Ba<sub>5</sub>La<sub>2</sub>BeSb<sub>6</sub> in R-3m, rhombohedral by ML-r²SCAN+rVV10 -> vibrational free energy at 600 K -238 meV per atom
Sr<sub>2</sub>GaSbO<sub>6</sub> in R3, rhombohedral by ML-r²SCAN -> vibrational free energy at 600 K -65 meV per atom